Ca$_{4}$Zn$_{4}$S$_{3}$O$_{5}$ (P-1) was studied in ML-r²SCAN+rVV10, where its universal elastic anisotropy index equals 0.6.
Mn$_{3}$SiTe$_{5}$ (C2/m) was studied in ML-r²SCAN+rVV10, where its maximum magnetic moment on an individual atom equals 4 μ_B.